Calculated results with some random noise added

Q: What does approximate HSE06 give for a vacancy on the C site paired with a H interstitial in diamond?
A: The charge-conserving binding energy for v_C(-1) + H_i(-1) → v_C–H_i(-2) is 5.9 eV.

Task: estimate the approximate HSE06 result for Hf on La's site next to Si on La's site in hexagonal La2O3.
Answer: binding energy evaluated at mid-gap 0.5 eV